crystal	theory	shortest interfacial contact distance [Å]
film of R3̄m RbNdSe₂(0001) on R3̄ La₄Ti₃O₁₂(0001)	ML-r2SCAN+rVV10	2.82
film of P3̄m1 BaMg₂As₂(101̄1) on Ia3̄ Dy₂O₃(110)	ML-r2SCAN+rVV10	1.98
film of P6₃mc CdBr₂(0001) [4H polytype] on Fm3̄m NaI(110)	ML-r2SCAN+rVV10	3.47
film of Pnnm CrB₄(001) on Fm3̄m LiI(100)	ML-r2SCAN+rVV10	2.42
film of P6₃/mmc PdTe(0001) on Fd3̄m C(100)	ML-r2SCAN+rVV10	2.07
R-3m MgB9N(0001) on I4/mmm Sr4As2O(001)	ML-r2SCAN+rVV10	2.29
film of Im3̄m W(111) on P6₃/mmc Ho(0001)	ML-r2SCAN+rVV10	2.78
film of Pnnm Pd₂B(110) on Fm3̄m Cu(110), coincidence cell 3	ML-r2SCAN+rVV10	2.17
film of Fm3̄m LiI(110) on Pm3̄m SrTiO₃(110)	ML-r2SCAN+rVV10	1.85
film of P4/mbm Ta₃B₂(100) on Pbam SnZrO₃(001)	ML-r2SCAN+rVV10	2.02
film of Fd3̄m LaPt₂(100) on Pbam PbZrO₃(100)	ML-r2SCAN+rVV10	2.31
film of I4₁/a NbO₂(100) on F4̄3m GaAs(110)	ML-r2SCAN+rVV10	1.96
C2/m CuAl(10-1) on Fm-3m Ag(100), fit 4	ML-r2SCAN+rVV10	2.50
Fddd Ag2SeO4(001) on P-3m1 SrMg2Sb2(0001)	ML-r2SCAN+rVV10	1.98
film of Cmce KO(110) on Pbca ZnAs(010)	ML-r2SCAN+rVV10	1.91
Pm-3n V3Sb(100) on Pnma BeAl2O4(100)	ML-r2SCAN+rVV10	1.97
film of Pm3̄n Mo₃Ge(111) on P6₃/mmc NbSe₂(0001)	ML-r2SCAN+rVV10	2.53
film of P4/mmm MnIr(101) on C2/m Zn₂V₂O₇(110), coincidence cell 2	ML-r2SCAN+rVV10	1.91
film of P6̄m2 LiPd(0001) on Pm3̄m Cu₃Au(111)	ML-r2SCAN+rVV10	2.48
film of P6₃mc BeO(112̄0) on Pbcn Rh₂S₃(010)	ML-r2SCAN+rVV10	2.31
film of P4̄m2 Ga₂AsP(100) [zincblende (110)] on P3̄m1 BaMg₂P₂(0001)	ML-r2SCAN+rVV10	2.42
Fm-3m RbF(100) on Fm-3m HoAs(100)	ML-r2SCAN+rVV10	2.31
film of I4/m Zr₅Te₄(110) on P3̄m1 ZrS₂(0001)	ML-r2SCAN+rVV10	2.63
R3m GeTe(11-20) on P-3m1 SrMg2As2(10-11)	ML-r2SCAN+rVV10	2.63